Q: What does ML-r2SCAN give for amorphous As35Ge18S34Se13 (remark: a learned potential made the glass)?
A: The total dielectric constant (electronic + ionic) is 9.7.

Task: estimate the ML-r2SCAN result for amorphous La63Hf27Pb10 oxide (remark: a learned potential made the glass).
Answer: total dielectric constant (electronic + ionic) 24.5

Task: estimate the ML-r2SCAN result for amorphous GeSbSeS (atomic ratio Ge:Sb:Se:S = 32:19:16:33) (remark: a learned potential made the glass).
Answer: total dielectric constant (electronic + ionic) 18.5

Task: estimate the ML-r2SCAN result for amorphous Zn–In–W–Sn–O (15.9 at.% Zn, 15.9 at.% In, 4.8 at.% W, 3.2 at.% Sn and 60.3 at.% O) (remark: a learned potential made the glass).
Answer: total dielectric constant (electronic + ionic) 16.2

Q: What does ML-r2SCAN give for amorphous Ta–Ga–Hf–Si–O (12.3 at.% Ta, 12.3 at.% Ga, 5.3 at.% Hf, 3.3 at.% Si and 66.7 at.% O) (remark: a learned potential made the glass)?
A: The total dielectric constant (electronic + ionic) is 13.0.

Task: estimate the ML-r2SCAN result for amorphous SnGeSiS (atomic ratio Sn:Ge:Si:S = 13:23:27:37) (remark: a learned potential made the glass).
Answer: total dielectric constant (electronic + ionic) 17.3

Task: estimate the ML-r2SCAN result for amorphous Si–P–Ba–O (15.8 at.% Si, 10.3 at.% P, 8.2 at.% Ba and 65.6 at.% O) (remark: a learned potential made the glass).
Answer: total dielectric constant (electronic + ionic) 6.70

Task: estimate the ML-r2SCAN result for amorphous GaAsTeSe (atomic ratio Ga:As:Te:Se = 39:5:32:24) (remark: a learned potential made the glass).
Answer: total dielectric constant (electronic + ionic) 14.4

Task: estimate the ML-r2SCAN result for amorphous In–Al–Zn–Mg–O (14.3 at.% In, 12.6 at.% Al, 10.4 at.% Zn, 6.1 at.% Mg and 56.7 at.% O) (remark: a learned potential made the glass).
Answer: total dielectric constant (electronic + ionic) 12.2

Task: estimate the ML-r2SCAN result for amorphous B–In–Zr–O–N (23.4 at.% B, 11.1 at.% In, 6.6 at.% Zr, 47.2 at.% O and 11.8 at.% N) (remark: a learned potential made the glass).
Answer: total dielectric constant (electronic + ionic) 11.3

Task: estimate the ML-r2SCAN result for amorphous Te–Bi–Al–O (24.9 at.% Te, 7 at.% Bi, 3.2 at.% Al and 65 at.% O) (remark: a learned potential made the glass).
Answer: total dielectric constant (electronic + ionic) 21.0

Task: estimate the ML-r2SCAN result for amorphous Si–Zn–O (20.6 at.% Si, 19 at.% Zn and 60.3 at.% O) (remark: a learned potential made the glass).
Answer: total dielectric constant (electronic + ionic) 7.20

Task: estimate the ML-r2SCAN result for amorphous Sc62Ti17Hf12Bi9 oxide (remark: a learned potential made the glass).
Answer: total dielectric constant (electronic + ionic) 22.9

Q: What does ML-r2SCAN give for amorphous Si38Zn37Ga15Sn10 oxide (remark: a learned potential made the glass)?
A: The total dielectric constant (electronic + ionic) is 8.7.

Task: estimate the ML-r2SCAN result for amorphous Nb–La–Hf–O (13.6 at.% Nb, 13.3 at.% La, 6.3 at.% Hf and 66.7 at.% O) (remark: a learned potential made the glass).
Answer: total dielectric constant (electronic + ionic) 22.5

Task: estimate the ML-r2SCAN result for amorphous Al–Ba–Si–O (19.3 at.% Al, 18.8 at.% Ba, 4.7 at.% Si and 57.2 at.% O) (remark: a learned potential made the glass).
Answer: total dielectric constant (electronic + ionic) 11.3